1. tetragonal Cu2 Zn5 in No. 127: ML-DFT-r2SCAN bulk modulus B 112 GPa
2. orthorhombic Ge11 S3 Sn6 V22 in No. 20: ML-DFT-r2SCAN bulk modulus B 109 GPa